Machine-learning estimates, not calculations

{"compound": "WN(10-10) on Mg2SiO4(100)", "method": "ML-r2SCAN+rVV10", "remark": "this method failed a lab check: work of separation", "W_sep [J m-2]": 0.89}
{"compound": "GdGaO3(001) on Sr2B2O5(001)", "method": "ML-r2SCAN+rVV10", "W_sep [J m-2]": 1.77}